Estimates for ideal, clean interfaces

Crystal; Theory; Remark; Work of separation [J/m^2]
orthorhombic perovskite SrRuO3(010) deposited on fcc Ac(100); estimated r2SCAN+rVV10; -; 4.99
cubic ZrN(100) deposited on orthorhombic ScSi(010); estimated r2SCAN+rVV10; -; 1.5
TiAl(101) in contact with MoN(0001); estimated r2SCAN+rVV10; this method has passed no lab check, and failed one on pairs that react; 5.2
tetragonal Pd4S(110) deposited on cubic Ir(100); estimated r2SCAN+rVV10; -; 4.58
P6322 Ni3N(11-21) on P42/mnm RuO2(100); estimated r2SCAN+rVV10; -; 2.17
bcc Cs(110) deposited on fluorite-type PtIn2(111); estimated r2SCAN+rVV10; -; 0.76
cubic TaIr3(100) deposited on tetragonal TaO2(100); estimated r2SCAN+rVV10; -; 3.2
oP10-CrB4(001) deposited on monoclinic ZnWO4(110); estimated r2SCAN+rVV10; this method failed a lab check: work of separation; 1.92
tetragonal AlInAs2(001) [zincblende (100)] deposited on cubic LiBr(100); estimated r2SCAN+rVV10; -; 0.25
TiO2(110) [P42/mnm] deposited on orthorhombic OsAs2(101); estimated r2SCAN+rVV10; -; 1.05
hexagonal ScB2(11-20) deposited on hexagonal LaSeF(0001); estimated r2SCAN+rVV10; this method failed a lab check: work of separation; 1.05
cubic ZrN(100) deposited on tetragonal Nb4O5(101); estimated r2SCAN+rVV10; -; 2.12